At the ML-r2SCAN meta-GGA level, thallium antimony sulfide in C2/c, No. 15 shows an incompressibility of 17.4 GPa. At the ML-r2SCAN meta-GGA level, Ba<sub>7</sub>Si<sub>9</sub> in P1, No. 1 shows a m<sub>h</sub>* of 1.80 m_0. According to ML-r2SCAN with HSE06 band edges, the NbCr<sub>2</sub>–cadmium sulfide (10-10) interface (remark: this method failed a lab check) has an n-type Schottky barrier height of 0.12 eV. According to ML-r2SCAN meta-GGA, Mg2Cu2Si in C2/c has a shear modulus of elasticity of 39.5 GPa. According to ML-r2SCAN+U, Mn<sub>3</sub>Cr(PO<sub>4</sub>)<sub>4</sub> in P2/c, No. 13 has a shear modulus of elasticity of 51 GPa. According to ML-r2SCAN meta-GGA, SrRhAl<sub>2</sub> in R-3m, No. 166 has a plasma energy of 4.79 eV. According to ML-r2SCAN+rVV10, the (001) surface of CuIn5Se8 in P-42m has an ionization potential of 5.79 eV. At the ML-r2SCAN+rVV10 level, amorphous Zr54Ti36Hf10 oxide (remark: a learned potential made the glass) shows a ΔE<sub>form</sub> of -3.55 eV/atom. According to ML-r2SCAN meta-GGA, Y<sub>4</sub>CaBi in P2<sub>1</sub>/m, No. 11 has an E<sub>form</sub> of -0.32 eV/atom. At the ML-r2SCAN+rVV10 level, NH<sub>4</sub>Zn(HPO<sub>4</sub>)(H<sub>2</sub>PO<sub>4</sub>) in P2<sub>1</sub>/c, No. 14 shows an incompressibility of 39.3 GPa. According to ML-r2SCAN+rVV10, Sb<sub>2</sub>CNH<sub>3</sub>F<sub>14</sub> in P2<sub>1</sub>/m, No. 11 (T = 300 K) has a monoisotopic lattice thermal conductivity of 0.75 W/m·K. According to ML-r2SCAN+rVV10, Ti<sub>6</sub>Ga<sub>2</sub>P in P-62m, No. 189 has an incompressibility of 140 GPa. According to ML-r2SCAN meta-GGA, Fe and As on each other's sites in CrFe4As2 in Pnnm (charge: 0) has a total energy change on exchanging the positions of two nearby atoms of 2.05 eV. At the ML model of a learned potential level, amorphous 84.4SiO<sub>2</sub>-13.3Al<sub>2</sub>O<sub>3</sub>-2.3Ta<sub>2</sub>O<sub>5</sub> (mol%) shows a volumetric mass density of 2.48 g/cm3. At the ML-r2SCAN+U on a learned potential's paths level, nickel diffusion via vacancies in nickel orthosilicate in Fd-3m, No. 227 (ion charge: 2, path: the easiest) shows a migration energy barrier of 1.13 eV. According to ML-r2SCAN meta-GGA, Zr<sub>5</sub>Fe<sub>4</sub>Cu in P4/mmm, No. 123 has a plasma energy of 3.46 eV. At the ML-r2SCAN+U level, BaCaVF<sub>6</sub> in P-31c, No. 163 (remark: without LO-TO splitting) shows a highest optical phonon frequency at Γ of 472 1/cm. At the ML-r2SCAN meta-GGA level, Ta with I in solid solution (550 K) shows a grain-boundary segregation free energy ΔG<sub>seg</sub> of -1.25 eV. According to ML-r2SCAN on a learned potential's paths, yttrium diffusion via vacancies in yttrium oxide in Ia-3, No. 206 (ion charge: 3, path: the easiest) has a migration energy barrier of 2.49 eV. At the ML-r2SCAN meta-GGA level, crystalline NiW on a-Al<sub>2</sub>O<sub>3</sub> (remark: a learned potential made the glass; this method failed a lab check) shows an effective work function (EWF) of 4.38 eV. At the ML-r2SCAN+rVV10 level, AgBi<sub>2</sub>TeS<sub>3</sub> in R-3m, No. 166 shows an incompressibility of 48.4 GPa. At the ML-r2SCAN+rVV10 level, cubic trimolybdenum silicide (111) on zinc-blende zinc telluride (110) (remark: this method failed a lab check) shows a work of separation (WoS) of 2.18 J/m2. At the ML-r2SCAN+U level, SrTi3O6 in C2/m shows a shear modulus of elasticity of 51 GPa. According to ML-r2SCAN+rVV10 with HSE06 band edges, 1L titanium trisulfide on a niobium disulfide electrode (remark: this method failed a lab check) has an n-type Schottky barrier height of 0.96 eV.